* CrTa on amorphous HfO2: ML-r²SCAN (remark: a learned potential made the glass) work of adhesion Wad for rigid separation 3.25 J m-2
* Ni3Lu on amorphous ZrO2: ML-r²SCAN (remark: a learned potential made the glass) work of adhesion Wad for rigid separation 3.10 J m-2
* crystalline ReNbN2 deposited on hafnium oxide: ML-r²SCAN (remark: a learned potential made the glass) work of adhesion Wad for rigid separation 2.03 J m-2
* AuLu on amorphous Al2O3 with 4.5 O/nm² between them: ML-r²SCAN (remark: a learned potential made the glass) work of adhesion Wad for rigid separation 3.60 J m-2
* crystalline Hf3TaN4 on amorphous Al2O3: ML-r²SCAN (remark: a learned potential made the glass) work of adhesion Wad for rigid separation 0.98 J m-2
* Sr3Mo deposited on zirconia: ML-r²SCAN (remark: a learned potential made the glass) work of adhesion Wad for rigid separation 3.12 J m-2
* crystalline Ta3Pb on amorphous SiO2: ML-r²SCAN (remark: a learned potential made the glass) work of adhesion Wad for rigid separation 1.27 J m-2
* Co3Re deposited on zirconia: ML-r²SCAN (remark: a learned potential made the glass) work of adhesion Wad for rigid separation 2.24 J m-2
* W3Os deposited on hafnium oxide, with 4.5 interfacial O atoms per nm²: ML-r²SCAN (remark: a learned potential made the glass) work of adhesion Wad for rigid separation 3.23 J m-2
* ScNi deposited on zirconia: ML-r²SCAN (remark: a learned potential made the glass) work of adhesion Wad for rigid separation 3.89 J m-2
* OsSc deposited on zirconia: ML-r²SCAN (remark: a learned potential made the glass) work of adhesion Wad for rigid separation 4.26 J m-2
* IrMg on amorphous SiO2: ML-r²SCAN (remark: a learned potential made the glass) work of adhesion Wad for rigid separation 1.46 J m-2